Properties predicted by machine learning for materials that may not exist (not first-principles results).

When orthorhombic Sn$_2$Te (space group Cmcm) is calculated with ML-r2SCAN+rVV10 (remark: without LO-TO splitting), the highest zone-center phonon frequency is 148 cm⁻¹.
When trigonal Ti$_3$Y$_4$O$_{12}$ (space group P31c) is calculated with ML-r2SCANh (remark: without LO-TO splitting), the highest zone-center phonon frequency is 796 cm⁻¹.
We ran ML-r2SCAN+rVV10 on C5H8ClNO3 (space group P212121) (remark: without LO-TO splitting) and found that its highest zone-center phonon frequency is 3431 cm⁻¹.
When hexagonal Tb₁₆IrP₁₅ (space group P6₃mc) is calculated with ML-r2SCAN+rVV10 (remark: without LO-TO splitting), the highest zone-center phonon frequency is 333 cm⁻¹.
When monoclinic Cr$_4$Ba$_4$O$_{11}$ (space group C2/m) is calculated with ML-r2SCAN meta-GGA (remark: without LO-TO splitting), the highest zone-center phonon frequency is 732 cm⁻¹.
When cubic WNaRb$_2$F$_6$ (space group Fm$\bar{3}$m) is calculated with ML-r2SCAN+U (remark: without LO-TO splitting), the highest zone-center phonon frequency is 548 cm⁻¹.
When rhombohedral Cr$_2$MnTiO$_6$ (space group R3) is calculated with ML-r2SCAN+U (remark: without LO-TO splitting), the highest zone-center phonon frequency is 676 cm⁻¹.
When cubic GaNaGe (space group F$\bar{4}$3m) is calculated with ML-r2SCAN meta-GGA (remark: without LO-TO splitting), the highest zone-center phonon frequency is 224 cm⁻¹.